Machine-learning estimates, not calculations

| formula | space group | case | theory | remark | result |
|---|---|---|---|---|---|
| β-Ga2O3 | - | Na on Ga's site next to interstitial Ga | surrogate HSE06 | shallow levels aren't counted | E(+2/+1) − E_VBM 0.63 eV |
| germanium | - | Te_Ge substitutional defect as a nearest neighbour of Hf on the Ge sublattice | surrogate HSE06 | shallow levels aren't counted | +2/0 charge-state transition energy above the VBM 0.74 eV |
| cubic In2O3 | - | first-neighbour pair formed by the I_O substitutional defect and one Al atom in place of a host In atom | surrogate HSE06 | shallow levels aren't counted | +3/+1 level, VBM-referenced 0.7 eV |
| rutile TiO2 | P42/mnm | Zn on Ti's site next to interstitial H | ML-predicted HSE06 | - | neutral binding energy 2.78 eV |
| wurtzite GaN | P63mc | interstitial carbon beside carbon in place of one gallium atom | ML-estimated HSE06 | shallow levels aren't counted | transition level above valence band (+3/+2) 1.04 eV |
| 4H-SiC | - | Sn on Si's site next to Ti on C's site | ML-HSE06 | shallow levels aren't counted | position of the +1/0 level above the VBM 1.06 eV |
| wurtzite AlN | - | nearest-neighbour pair of substitutional In on the Al site and a single Ti atom replacing Al | ML-HSE06 | - | binding energy (positive if they attract) (In_Al(0) + Ti_Al(+1) → In_Al–Ti_Al(+1)) 0.02 eV |
| c-Si | - | P in place of one Si atom next to an extra, interstitial H atom | ML-estimated HSE06 | - | binding energy of the 0 complex 0.95 eV |
| zinc-blende ZnSe | - | P at a Se site paired with a vacancy on the Zn site | surrogate HSE06 | - | binding energy (positive if they attract) (P_Se(+1) + v_Zn(0) → P_Se–v_Zn(+1)) 1.66 eV |
| beta-Si3N4 | - | B in place of one Si atom paired with a Si vacancy | estimated HSE06 | - | defect-pair binding energy for B_Si(-1) + v_Si(0) → B_Si–v_Si(-1) 0.75 eV |
| monoclinic ZrO2 | P21/c | Fe-on-Zr substitution and the Ge-on-Zr substitution on neighbouring sites | ML-predicted HSE06 | - | binding energy of the complex formed via Fe_Zr(-2) + Ge_Zr(0) → Fe_Zr–Ge_Zr(-2) 0.23 eV |
| HfO2 | Pca21 | 0 state of interstitial Ti atoms, polar orthorhombic | ML-r2SCAN | - | migration energy 2.16 eV |
| rhombohedral LaAlO3 | - | Re on the La sublattice as a nearest neighbour of Re on the Al sublattice | surrogate HSE06 | - | binding energy (positive if they attract) (Re_Al(+2) + Re_La(+1) → Re_Al–Re_La(+3)) 0.36 eV |
| α-quartz SiO2 | - | Cu_i-Li_i pair | estimated HSE06 | - | binding energy at E_F = the valence band's top -1.48 eV |
| θ-Al2O3 | - | Cl on the O sublattice with substitutional Zr on the Al site as its nearest neighbour | surrogate HSE06 | - | neutral-state association energy 1.88 eV |
| BN | P63/mmc | Co in interstitial configuration [+1], hexagonal | ML-estimated r2SCAN | - | migration barrier 0.21 eV |
| molybdenite (MoS2) | P63/mmc | complex of W replacing a Mo atom and a N interstitial | ML-estimated HSE06 | - | binding energy (positive if they attract) (Fermi level at the valence band's top) 0.09 eV |
| crystalline InGaZnO4, with Ga and Zn ordered in rows | - | P_Zn-Ta_Ga complex | ML-estimated HSE06 | - | fixed-charge binding energy (q = +5) -1.36 eV |
| cubic diamond (C) | - | F atom occupying a C site paired with Ge substituting for C | surrogate HSE06 | shallow levels aren't counted | position of the +1/0 level above the VBM 2.19 eV |
| ZnTe | F-43m | Co migration by the interstitial mechanism, zinc-blende, charge 0 | ML-predicted r2SCAN | - | energy barrier for diffusion (excluding formation) 0.28 eV |
| rutile SnO2 | - | Mg at a site normally held by Sn with one K atom in an interstitial position as its nearest neighbour | ML-predicted HSE06 | - | energy released by the reaction Mg_Sn(0) + K_i(+1) → Mg_Sn–K_i(+1) 0.72 eV |
| HfZrO4 | Pc | Ti_Hf-Mn_i pair, an ordered alloy | estimated HSE06 | - | binding energy (positive if they attract) (Ti_Hf(0) + Mn_i(+4) → Ti_Hf–Mn_i(+4)) 0.75 eV |
| zircon (ZrSiO4) | - | aluminum atom occupying a zirconium site next to carbon substituting for oxygen | surrogate HSE06 | - | charge-conserving binding energy for Al_Zr(-1) + C_O(+2) → Al_Zr–C_O(+1) 2.26 eV |
| quartz-type GeO2 | - | Cd on interstitial sites with charge +2 | surrogate r2SCAN | - | migration barrier 0.27 eV |